Rough figures, taken from calculations and perturbed at random

formula & space group & system & method & remark & result \\
\hline
wurtzite AlN & P63mc & 1NN complex of the C_N substitutional defect with the Y-on-Al substitution & approximate HSE06 & C_N–Y_Al(+4) may not be converged; C_N(+5) may not be converged & binding energy at E_F = the valence band's top 1.19 eV \\
HfZrO4 & Pc & lanthanum in place of one hafnium atom beside a fluorine atom occupying an oxygen site, an ordered alloy & approximate HSE06 & - & defect-pair binding energy for F_O(0) + La_Hf(-1) → F_O–La_Hf(-1) 0.01 eV \\
cubic BN & - & complex of carbon replacing a boron atom and a boron vacancy & approximate HSE06 & - & binding energy (positive if they attract) (C_B(+1) + v_B(0) → C_B–v_B(+1)) 0.05 eV \\
cubic CaF2 & - & La on Ca's site next to interstitial H & approximate HSE06 & the host may rearrange around La_Ca–H_i(-1) & pair binding energy at total charge -1 0.62 eV \\
alpha-Al2O3 & R-3c & Ca on Al's site next to N on O's site & approximate HSE06 & Ca_Al–N_O(+5) may not be converged & fixed-charge binding energy (q = +5) 1.83 eV \\
silicon & - & B at a site normally held by Si in the first coordination shell of Ge substituting for Si & approximate HSE06 & - & binding energy with pair and constituents neutral 0.09 eV \\
β-Si3N4 & - & one C atom in place of a host N atom next to one C atom in place of a host Si atom & approximate HSE06 & - & complex binding energy, C_N(-1) + C_Si(0) → C_N–C_Si(-1) 0.9 eV \\
zinc-blende ZnSe & F-43m & In occupying one Zn site directly beside an empty Se lattice site & approximate HSE06 & - & reaction energy gain for In_Zn(+1) + v_Se(0) + 2 e⁻ → In_Zn–v_Se(-1) 1.82 eV \\
monoclinic HfO2 & P21/c & C on O's site next to interstitial Li & approximate HSE06 & C_O–Li_i(+5) may not be converged & fixed-charge binding energy for C_O(+4) + Li_i(+1) → C_O–Li_i(+5) -0.56 eV \\
InGaZnO4 & P2/m & Li_Zn-Mg_Zn complex, an ordered alloy & approximate HSE06 & - & energy lowering upon pairing, Li_Zn(-1) + Mg_Zn(0) → Li_Zn–Mg_Zn(-1) 0.12 eV \\
hexagonal La2O3 & - & complex of Si in place of one La atom and substitutional Sr on the La sublattice & approximate HSE06 & - & binding energy (positive if they attract) (between neutral defects) 4.62 eV \\
zinc-blende GaAs & F-43m & Si on Ga's site next to Te on As's site & approximate HSE06 & - & pair binding energy (Si_Ga(+1) + Te_As(+1) → Si_Ga–Te_As(+2)) -0.36 eV \\
hafnon, HfSiO4 & - & La on the Hf sublattice immediately neighbouring La on the Hf sublattice & approximate HSE06 & - & pair binding energy at total charge +1 0.15 eV \\
α-quartz SiO2 & - & nearest-neighbor pair of a V_Si vacancy and phosphorus at a silicon site & approximate HSE06 & P_Si–v_Si(+1) may not be converged & binding energy associated with P_Si(+1) + v_Si(0) → P_Si–v_Si(+1) 0.8 eV \\
4H-silicon carbide & P6$_3$mc & defect pair of Cl at the C position and vanadium at the Si position & approximate hybrid DFT (HSE06) & - & binding energy (positive if they attract) (Fermi level at the conduction band's bottom) 1.26 eV \\
ZnTe & F-43m & nearest-neighbour pair of N on the Te sublattice and substitutional P on the Te site & approximate HSE06 & - & pair binding energy for a Fermi level at the conduction band's bottom -0.17 eV \\
monoclinic ZrO2 & - & Ge on Zr's site next to Ge on Zr's site & approximate HSE06 & - & binding energy (positive if they attract) (Ge_Zr(-2) + Ge_Zr(-2) → Ge_Zr–Ge_Zr(-4)) -0.83 eV \\
2H-WSe2 & P63/mmc & complex of Ta in place of one W atom and a W vacancy & approximate HSE06 & - & binding energy for Ta_W(-1) + v_W(0) → Ta_W–v_W(-1) -0.04 eV \\
bixbyite In2O3 & - & nearest-neighbour pair of Mg occupying one In site and the Zr_In substitutional defect & approximate HSE06 & the host may rearrange around Mg_In(+1) & binding energy (positive if they attract) (Fermi level at the host's own trapped hole's level) -0.22 eV \\
periclase (MgO) & - & complex of a Li_Mg substitution and lithium at a magnesium site & approximate HSE06 & - & binding energy of the 0 complex 0.37 eV \\
wurtzite ZnO & - & first-neighbour pair formed by Ag on the Zn sublattice and the V_Zn defect & approximate HSE06 & - & binding energy for Ag_Zn(0) + v_Zn(-1) → Ag_Zn–v_Zn(-1) 0.23 eV \\
wurtzite GaN & - & first-neighbour pair formed by a single As atom replacing N and Sc on the Ga sublattice & approximate HSE06 & - & binding energy for all-neutral constituents -0.02 eV \\
C & Fd-3m & P on C's site next to S on C's site & approximate HSE06 & - & energy released by the reaction P_C(0) + S_C(-1) + e⁻ → P_C–S_C(-2) 2.23 eV \\
cubic BAs & F-43m & As vacancy and a vacancy left by a missing B atom on neighbouring sites & approximate HSE06 & v_As–v_B(-2) can rearrange into a lower defect; v_As–v_B can rearrange into a lower defect; v_As(-1) can rearrange into a lower defect & reaction energy gain for v_As(-1) + v_B(-1) → v_As–v_B(-2) 2.72 eV \\
α-SnO & P4/nmm & nearest-neighbour configuration of N occupying one O site and K substituting for Sn & approximate HSE06 & - & binding energy (positive if they attract) (between neutral defects) -1.03 eV \\
2H-WS2 & - & V_W defect in the first coordination shell of the C-on-S substitution & approximate HSE06 & - & pair binding energy at total charge 0 1.9 eV \\
bixbyite Sc2O3 & - & Si on the Sc sublattice immediately neighbouring a vacancy on the Sc sublattice & approximate HSE06 & - & binding energy when E_F lies at mid-gap 1.2 eV \\